# Neural-network predictions for known or invented materials

Crystal; Space group; Case; Method; Remark; Result
BiSb3S3; R3m; -; ML-r2SCAN+rVV10; -; crystallographic density Dx 5.90 g/cm3
Sb2S3 (100)/Si3Ge (110) [diamond structure (100)] heterostructure; -; -; ML-r2SCAN+rVV10 with HSE06 band edges; -; conduction-band offset (Sb2S3 minus Si3Ge) 0.18 eV
rhombohedral Al2CaNi5O10Zn; R-3m; -; ML-r2SCAN; -; net spin moment 0.001 Bohr magnetons per atom
tetragonal AgPd6Sn; I4/mmm; -; ML-r2SCAN; -; bulk modulus 160 GPa
CsKGeBr4; I4mm; -; ML-r2SCAN+rVV10; -; effective mass of holes in the a–b plane 0.100 m_e
orthorhombic B7Na5O14Rb2; Ama2; -; ML-r2SCAN; -; second-order elastic constant C33 93 GPa
amorphous Zn83Ga17 oxide; -; -; ML-r2SCAN+rVV10; a learned potential made the glass; average nearest-neighbor bond length 1.961 Å
GaSb/Hg0.4375Zn0.25Mg0.3125Se on AlSb(110); -; -; ML-HSE06 + spin-orbit coupling; -; estimated energy gap of Hg0.4375Zn0.25Mg0.3125Se 0.88 eV
tetragonal Li2Ni5SiTa7; I4/m; -; ML-r2SCAN; -; Young's modulus 195 GPa
tetragonal LaPd2Sr; P4/mmm; -; ML-r2SCAN; -; real dielectric function ε1(633 nm) -1.4
Li2UC3; C2/m; -; ML-r2SCAN + spin-orbit coupling; -; CB spin splitting 0.0 meV
monoclinic Nb2O7Sr2; C2/m; -; ML-r2SCAN + spin-orbit coupling; -; r2SCAN band gap with spin-orbit coupling 4.78 eV
orthorhombic Al5Rh; Cmmm; -; ML-r2SCAN+rVV10; -; plasmonic quality factor −ε1/ε2 at 633 nm 0.25
P-3m1 Sb2Te(0001) on Cmc21 Cs2Se3(010); -; -; ML-r2SCAN+rVV10; -; shortest interatomic distance across the interface 3.57 Å
tetragonal As4Ho2N5Ta; I4mm; -; ML-r2SCAN+rVV10; -; imaginary part of the interband dielectric function at 2 eV 6.8
Tl5Br4Cl; Immm; -; ML-r2SCAN + spin-orbit coupling; -; valence-band spin-splitting coefficient α 0.0000 eV Å
CuAu (001)/ErSb (100) interface; -; -; ML-r2SCAN+rVV10; -; work function difference (CuAu minus ErSb) 0.27 eV
BaO (100)/ZnPtF6 (01-12) heterostructure; -; -; ML-r2SCAN+rVV10 with HSE06 band edges; -; conduction-band offset (BaO minus ZnPtF6) 1.93 eV
K9Ba3Sr6Al2P11; C2; Ga on K's site, in the growth that favours it most; ML-r2SCAN with HSE06 band edges; further charges may be stable; E_f(q = 0, EF = E_VBM) 1.46 eV
monoclinic Bi2O6VZn; Cm; -; ML-r2SCAN+U; -; spontaneous magnetization 0.073 T
rhombohedral AlO2Tl; R3m; -; ML-r2SCAN; -; effective mass of holes in the a–b plane 1.42 m_e
trigonal Al8GaN9; P3m1; -; ML-r2SCAN; -; highest longitudinal piezoelectric constant e 1.26 C/m2
orthorhombic C4H4CuN3O3; Pnma; -; ML-r2SCAN; -; frequency of the highest phonon mode 3240 1/cm
Sb2Te3 (0001)/Cu2MgSiS4 (110) heterostructure; -; -; ML-r2SCAN+rVV10 with HSE06 band edges; -; conduction-band offset (Sb2Te3 minus Cu2MgSiS4) -2.26 eV
trigonal FePd2W6; P-3m1; -; ML-r2SCAN; -; imaginary part of the interband dielectric function at 2 eV 28.4
RaSrHfSnO6; F-43m; -; ML-r2SCAN; -; longitudinal piezoelectric g constant maximised over direction 10 mV m/N
triclinic F4MnSn; P-1; -; ML-r2SCAN+U; -; spontaneous magnetization 0.002 T
SrCaSi; Pnma; -; ML-HSE06; -; volume 30.4 Å^3/atom
Cs2UGa4Te12Pb3; Pnma; -; ML-r2SCAN+rVV10; -; ΔEf with SOC -0.61 eV/atom
monoclinic Pt2RhSr4; C2/m; -; ML-r2SCAN; -; shear wave velocity 1.67 km/s
monoclinic Br8La2LiRb; P2/m; -; ML-r2SCAN+rVV10; -; density-of-states mass of conduction electrons 21.7 m_e
tetragonal Cu2HfSi2; I4/mmm; -; ML-r2SCAN; -; light transmittance τv of a 10 nm layer 22.0 %